Estimates for ideal, clean interfaces

crystal & theory & remark & result \\
\hline
Fm-3m Rh(111) on Cmmm Ta5B6(010) & estimated r2SCAN+rVV10 & - & work of separation (WoS) 6.65 J/m² \\
ScB$_{2}$(0001) deposited on ScAs(100) & estimated r2SCAN+rVV10 & - & work of separation (WoS) 2.43 J/m² \\
TiRu(100) deposited on ZrMo$_{2}$(100) & estimated r2SCAN+rVV10 & - & work of separation (WoS) 4.76 J/m² \\
ScPd$_{3}$(100) deposited on ThOS(001) & estimated r2SCAN+rVV10 & this method failed a lab check: work of separation & work of separation (WoS) 1.8 J/m² \\
YH$_{2}$(110) deposited on Lu(10$\bar{1}$1) & estimated r2SCAN+rVV10 & - & work of separation (WoS) 2.01 J/m² \\
Pm-3m ScPt3(111) on P6/mmm SrPd5(0001) & estimated r2SCAN+rVV10 & - & work of separation (WoS) 3.61 J/m² \\
Ni(001)/Si-terminated La$_{2}$SiO$_{5}$(010) & estimated r2SCAN+rVV10 & this method failed a lab check: a work of adhesion's change between two substrates & interfacial cleavage energy 1.18 J/m² \\
body-centered cubic W(100) deposited on Na$_{2}$Se(111) & estimated r2SCAN+rVV10 & this method failed a lab check: work of separation & work of separation (WoS) 0.76 J/m² \\
NbSi$_{2}$(10$\bar{1}$1) deposited on SrZn$_{2}$P$_{2}$(0001) & estimated r2SCAN+rVV10 & this method failed a lab check: work of separation & work of separation (WoS) 1.52 J/m² \\
Pb(110) deposited on Pd$_{5}$B$_{2}$(201) & estimated r2SCAN+rVV10 & - & work of separation (WoS) 2.25 J/m² \\
TiPtGe(100) deposited on SiSe$_{2}$(010) & estimated r2SCAN+rVV10 & - & work of separation (WoS) 1.21 J/m² \\
Fe(110) deposited on LiF(100) & estimated r2SCAN+rVV10 & this method failed a lab check: work of separation & work of separation (WoS) 0.29 J/m² \\
Co$_{2}$MnSi(111) deposited on Cs$_{2}$TeBr$_{6}$(111) & estimated r2SCAN+rVV10 & this method failed a lab check: work of separation & work of separation (WoS) 1.09 J/m² \\
Ni(111) on Ta2B(101) (CuAl2 structure) & estimated r2SCAN+rVV10 & this method has passed no lab check, and failed one on pairs that react & interfacial cleavage energy 4.61 J/m² \\
Lu$_{2}$WO$_{6}$(001) deposited on AlSb(110) & estimated r2SCAN+rVV10 & - & work of separation (WoS) 0.82 J/m² \\
LuNbO$_{4}$(010) deposited on YCuO$_{2}$(10$\bar{1}$0) & estimated r2SCAN+rVV10 & - & work of separation (WoS) 1.29 J/m² \\
HfGe$_{2}$(010) deposited on BaZnF$_{4}$(110) & estimated r2SCAN+rVV10 & this method failed a lab check: work of separation & work of separation (WoS) 1.35 J/m² \\
LaRh(001) deposited on trigonal La$_{2}$O$_{3}$(01$\bar{1}$1) & estimated r2SCAN+rVV10 & this method failed a lab check: work of separation & work of separation (WoS) 1.1 J/m² \\
SmRh(100) deposited on Mo$_{5}$Ge$_{3}$(110) & estimated r2SCAN+rVV10 & - & work of separation (WoS) 4.2 J/m² \\
TiAl$_{3}$(112) deposited on Ti$_{5}$Te$_{4}$(100) & estimated r2SCAN+rVV10 & - & work of separation (WoS) 0.95 J/m² \\
KInTe$_{2}$(110) deposited on CdCN$_{2}$(11$\bar{2}$0) & estimated r2SCAN+rVV10 & - & work of separation (WoS) 0.82 J/m² \\
LaZn(111) deposited on FePt(001) & estimated r2SCAN+rVV10 & - & work of separation (WoS) 3.34 J/m² \\
Rh$_{2}$P(111) deposited on TaGe$_{2}$(10$\bar{1}$0) & estimated r2SCAN+rVV10 & - & work of separation (WoS) 3.16 J/m² \\
Mg(10$\bar{1}$1) deposited on Pd$_{2}$B(101) & estimated r2SCAN+rVV10 & - & work of separation (WoS) 2.64 J/m² \\
Pnma CaSnO3(010) on Pm-3m TlBr(110) & estimated r2SCAN+rVV10 & - & work of separation (WoS) 0.8 J/m² \\
Cmcm ZrSi2(010) on C2/m NbTe2(10-1) & estimated r2SCAN+rVV10 & - & work of separation (WoS) 1.51 J/m² \\
LuPO$_{4}$(100) deposited on Ag$_{2}$GeS$_{3}$(010) & estimated r2SCAN+rVV10 & - & work of separation (WoS) 0.34 J/m² \\
TiC(100) deposited on Al(110) & estimated r2SCAN+rVV10 & - & work of separation (WoS) 2.18 J/m² \\
Sr(111)/Sn-terminated Zr$_{2}$SnC(0001) & estimated r2SCAN+rVV10 & this method has passed no lab check, and failed one on pairs that react & interfacial cleavage energy 2.07 J/m² \\
VB$_{2}$(10$\bar{1}$2) deposited on TaRuSb(110) & estimated r2SCAN+rVV10 & this method failed a lab check: work of separation & work of separation (WoS) 3.9 J/m² \\
Y$_{3}$TaO$_{7}$(110) deposited on Te$_{3}$SeO$_{8}$(001) & estimated r2SCAN+rVV10 & - & work of separation (WoS) 0.71 J/m² \\
Ti(0001) on MoSi-ended Mo3Si(001) (A15 structure) & estimated r2SCAN+rVV10 & this method has passed no lab check, and failed one on pairs that react & interfacial cleavage energy 4.75 J/m² \\